# Output of a DFT surrogate for real and hypothetical materials (not simulated directly)

## amorphous 71.9WO₃–9.6In₂O₃–15.7SiO₂–2.8Nb₂O₅ (mol%)
ML-r2SCAN+rVV10 results
remark: a learned potential made the glass
volumetric mass density: 5.18 g/cm³

## La₂P₂S (space group #15)
ML-r2SCAN+rVV10 results
average LTC at 300 K excluding isotope scattering, from r2SCAN Boltzmann transport calculations: 4.3 W/(m·K)

## GeTe (space group #225), (110) slab
ML-r²SCAN results
valence band maximum below the vacuum level: 4.58 eV

## SrGa₂As₂ (space group #10), Ge_As center
ML-DD-RSH-CAM results
remark: further charges may be stable
trap level Et − Ev (0/+): 0.01 eV

## K₃CeNp₂Se₆ (space group #12)
ML-r2SCAN+rVV10 results
effective mass of electrons: 0.66 m_e

## crystalline NbPt on amorphous HfO2 with 2 O/nm² between them
ML-r²SCAN results
remark: a learned potential made the glass; this method failed a lab check
eWF: 4.28 eV

## hexagonal MoSe₂(0001) covered by delafossite PtCoO₂(0001)
ML-r2SCAN+rVV10 with HSE06 band edges results
remark: this method failed a lab check
ΦBn: 0.57 eV

## MgGe₄Zn₂ (space group #139)
ML-r²SCAN results
unscreened plasma frequency: 4.39 eV